trigonal O6Os2Pb (space group P-31m) | ML-r2SCAN | hole mass 1.00 mₑ
triclinic Cs4O3SSe4W2 (space group P-1) | ML-r2SCAN | hole mass 5.8 mₑ